Calculated results with some random noise added

## ZnS (space group F-43m), Cr migration by the interstitial mechanism, zinc-blende, charge +1, unpaired electrons: 5
approximate HSE06 results
migration barrier (in all three dimensions): 0.59 eV